# Approximate values from a learned model for real and hypothetical materials (not first-principles results)

## La6IrF11 (C2/m)
ML-r2SCAN+rVV10 shifted to the HSE06 gap results
Δn at 589 nm: 0.68

## La3Pa2N5S2 (I4/mmm)
ML-r2SCAN shifted to the HSE06 gap + SOC results
Δn at 589 nm: 0.075

## Tl4BaS3 (P4/ncc)
ML-r2SCAN+rVV10 shifted to the HSE06 gap results
Δn at 589 nm: 0.127

## diiridium trisulfide (Ir2S3) (R-3c)
ML-r2SCAN shifted to the HSE06 gap results
Δn at 589 nm: 0.185

## YHS (P-6m2)
ML-r2SCAN shifted to the HSE06 gap results
Δn at 589 nm: 0.045

## KNaBeH4 (P63)
ML-r2SCAN shifted to the HSE06 gap results
Δn at 589 nm: 0.0079

## Mn11Ta4O21 (P-3c1)
ML-r2SCAN+U shifted to the HSE06 gap results
Δn at 589 nm: 0.045

## K3Sc2BiO6 (C2/m)
ML-r2SCAN shifted to the HSE06 gap + SOC results
Δn at 589 nm: 0.152

## GeTa2O6 (Cc)
ML-r2SCAN shifted to the HSE06 gap results
Δn at 589 nm: 0.122

## CoTiIO6 (P-31c)
ML-r2SCAN+U shifted to the HSE06 gap results
Δn at 589 nm: 0.198

## Sr3Bi2O6 (I4/mmm)
ML-r2SCAN shifted to the HSE06 gap results
Δn at 589 nm: 0.37

## SrYGa3O7 (Cmm2)
ML-r2SCAN shifted to the HSE06 gap results
Δn at 589 nm: 0.044

## Yb2Te5O13 (P21212)
ML-r2SCAN+rVV10 shifted to the HSE06 gap results
Δn at 589 nm: 0.062

## Cs2Te2 (Pbam)
an ML model of an independent-particle absorption spectrum (r2SCAN+rVV10, shifted to HSE06's gap) results
Δn at 589 nm: 0.78

## AgBeSc(BO3)2 (R-3)
ML-r2SCAN shifted to the HSE06 gap results
Δn at 589 nm: 0.061

## BaYCd2CuHgSe6 (P1)
ML-r2SCAN+rVV10 shifted to the HSE06 gap results
Δn at 589 nm: 0.27